| formula | symmetry | system | functional | remark | result |
|---|---|---|---|---|---|
| InScO3 | R-3 | Zr at the Sc position | ML-HSE06 | further charges may be stable | (0/+) donor level above the valence band 4.8 eV |
| CrSrNaH6 | F-43m | - | ML-r2SCAN | - | me* 1.0 m₀ |